Machine-learning estimates, not calculations

compound  symmetry  case  functional  remark  result
sinoite (Si2N2O)  -  interstitial N beside Ge replacing a Si atom  ML-HSE06  -  binding energy in the neutral charge state 0.07 eV
hafnon, HfSiO4  -  nearest-neighbor pair of the Hf vacancy and Nb replacing a Hf atom  ML-HSE06  -  fixed-charge binding energy for Nb_Hf(+1) + v_Hf(-2) → Nb_Hf–v_Hf(-1) 0.91 eV
c-BN  -  nearest-neighbor pair of sulfur substituting for nitrogen and phosphorus replacing a boron atom  estimated HSE06  shallow levels aren't counted  +3/+1 level below the conduction band minimum 2.75 eV
ZB InP  -  B occupying one In site directly beside the V_P defect  surrogate HSE06  shallow levels aren't counted  transition level above valence band (+3/+1) 0.37 eV
ZnTe  F-43m  scandium in place of one zinc atom paired with substitutional zinc on the tellurium sublattice  surrogate HSE06  shallow levels aren't counted  +2/+1 level relative to the VBM 1.32 eV
ZnS  -  mobile interstitial Ru in the 0 charge state, zinc-blende  estimated r2SCAN  -  energy barrier for diffusion (excluding formation) 1 eV
monoclinic Ga2O3  -  In at a site normally held by Ga with Mo at a site normally held by Ga as its nearest neighbour  ML-predicted HSE06  -  binding energy of the neutral pair 0 eV
rutile (TiO2)  -  Cu_Ti-Na_Ti pair  ML-predicted HSE06  shallow levels aren't counted  energy of the -1/-2 transition above the valence band top 0.53 eV
m-HfO2  -  substitutional Te on the O site next to substitutional Ca on the Hf site  ML-predicted HSE06  shallow levels aren't counted  0/-2 thermodynamic level (from VBM) 2.65 eV
hexagonal La2O3  -  Nb occupying one La site directly beside interstitial O  ML-predicted HSE06  shallow levels aren't counted  thermodynamic charge transition level (-1/-2) from the valence band 4.18 eV
tetragonal rutile SnO2  -  Zn replacing a Sn atom beside C replacing an O atom  surrogate HSE06  -  complex binding energy for total charge +5 4.7 eV
wurtzite AlN  -  1NN complex of substitutional As on the N site with Zr occupying one Al site  ML-predicted HSE06  -  binding energy (attraction positive) for As_N(0) + Zr_Al(-1) → As_N–Zr_Al(-1) 0.69 eV
silicon  -  Cl at an interstitial site with Fe at an interstitial site as its nearest neighbour  ML-estimated HSE06  shallow levels aren't counted  ε(+1/0) referenced to the valence band edge 0.98 eV
C  Fd-3m  S on C's site next to interstitial Cr  ML-estimated HSE06  shallow levels aren't counted  +2/+1 level, VBM-referenced 1.76 eV
α-Al2O3  -  complex of Sn at an Al site and a H_i interstitial  ML-predicted HSE06  -  neutral-state association energy 2.77 eV
Ru  P63/mmc  vacancy-mediated F diffusion, hcp, on Ru's site, paired with a vacancy of Ru  ML-r2SCAN  -  kinetic barrier to long-range diffusion 1.54 eV